| Compound | Space group | Theory | Resistivity times mean free path along worst axis [×10⁻¹⁶ Ω m²] |
|---|---|---|---|
| Y2FeRhGa4 | Amm2 | ML-r2SCAN | 34 |
| Nb2Cr5WB2 | P4/mbm | ML-r2SCAN | 31 |
| CuNiSe2 | I41/amd | ML-r2SCAN | 25 |
| SmErGa6Rh | Cm | ML-r2SCAN | 26 |